# Output of a DFT surrogate for known or invented materials

Calculations on gamma-tantalum oxide nitride with ML-r2SCAN meta-GGA yield an ionic part of the relative permittivity of 24.3.
Calculations on calcium monoaluminate in No. 91 with ML-r2SCAN and HSE06 yield an ionic part of the relative permittivity of 7.0.
With ML-r2SCAN and r2SCAN+rVV10, we obtain for ThAuNaSe₃ in No. 63 an ionic part of the relative permittivity of 10.1.
Calculations on K2TiOS2 in P21/c with ML-r2SCAN meta-GGA yield an ionic part of the relative permittivity of 4.22.